bilayer Cr3Cl4 by ML-r²SCAN+rVV10 (remark: this method failed a lab check) → W$_{sep}$ 0.235 J/m2
two-layer KNbBr$_{6}$ slab by ML-r²SCAN+rVV10 (remark: this method failed a lab check) → W$_{sep}$ 0.231 J/m2
two-layer TaFe$_{2}$Se$_{2}$ slab by ML-r²SCAN+rVV10 (remark: this method failed a lab check) → W$_{sep}$ 0.358 J/m2
bilayer 1T′-MoI2 by ML-r²SCAN+rVV10 (remark: this method failed a lab check) → W$_{sep}$ 0.221 J/m2
bilayer SrHBr by ML-r²SCAN+rVV10 (remark: this method failed a lab check) → W$_{sep}$ 0.320 J/m2
two-layer Pd$_{5}$AlI$_{2}$ slab by ML-r²SCAN+rVV10 (remark: this method failed a lab check) → W$_{sep}$ 0.385 J/m2
two-layer Ag$_{2}$WSe$_{4}$ slab by ML-r²SCAN+rVV10 (remark: this method failed a lab check) → W$_{sep}$ 0.275 J/m2
two-layer TaFeTe$_{4}$ slab by ML-r²SCAN+rVV10 (remark: this method failed a lab check) → W$_{sep}$ 0.360 J/m2
two-layer ScRbP$_{2}$S$_{6}$ slab by ML-r²SCAN+rVV10 (remark: this method failed a lab check) → W$_{sep}$ 0.218 J/m2
two-layer AuFe$_{2}$Te$_{3}$ slab by ML-r²SCAN+rVV10 (remark: this method failed a lab check) → W$_{sep}$ 0.359 J/m2
two-layer ZrAg$_{2}$Cl$_{6}$ slab by ML-r²SCAN+rVV10 (remark: this method failed a lab check) → W$_{sep}$ 0.234 J/m2
two-layer Pt$_{2}$CuSe$_{4}$ slab by ML-r²SCAN+rVV10 (remark: this method failed a lab check) → W$_{sep}$ 0.458 J/m2
two-layer TaSe$_{2}$Br$_{2}$ slab by ML-r²SCAN+rVV10 (remark: this method failed a lab check) → W$_{sep}$ 0.231 J/m2
two-layer NiS slab by ML-r²SCAN+rVV10 (remark: this method failed a lab check) → W$_{sep}$ 0.454 J/m2
two-layer Mn$_{2}$NiSe$_{4}$ slab by ML-r²SCAN+rVV10 (remark: this method failed a lab check) → W$_{sep}$ 0.471 J/m2
two-layer HfSeTe slab by ML-r²SCAN+rVV10 (remark: this method failed a lab check) → W$_{sep}$ 0.292 J/m2